Machine-learning estimates for materials that may not exist

With ML-r2SCAN, we obtain for GaAuCuMg (space group F-43m) a predicted energy band gap of 0.00 eV.

Calculations on CoSi₂ on InP(001) with ML-r2SCAN yield a specific interfacial energy of 1.45 J m⁻².

With ML-r²SCAN+rVV10, we obtain for GaBa₂SbS₅ (space group Pnma) a shear modulus of 19.7 GPa.

Calculations on melt-quenched amorphous As₃₀Se₄₉Te₂₁ with an ML model of a learned potential yield a density of 4.62 g cm⁻³.

With ML-r2SCAN, we obtain for Cu₃Li₄F₁₀ (space group C2) (at 300 K) a kL (no isotope scattering) of 1.85 W/m·K.

With ML-r²SCAN+rVV10 with HSE06 band edges, we obtain for Zn on the Ga site in ZnGaLiSiTe₄ (space group I-4) (in the growth that favours it most) (remark: further charges may be stable) a formation energy (EF = Eg/2) of 0.01 eV.

Calculations on Ge/Al0.125Ga0.875As0.9375P0.0625 on GaAs(001) with ML-HSE06 + SOC (remark: this method failed a lab check) yield a VBO (Ge relative to Al₀.₁₂₅Ga₀.₈₇₅As₀.₉₃₇₅P₀.₀₆₂₅) of 0.67 eV.

Calculations on CdCu₂SiTeS₃ (space group Pmn2₁) (carriers: holes) with ML-HSE06 with spin-orbit coupling where it matters, averaged at 300 K, over all directions yield a HSE06 mean hole effective mass mh* of 0.78 mₑ.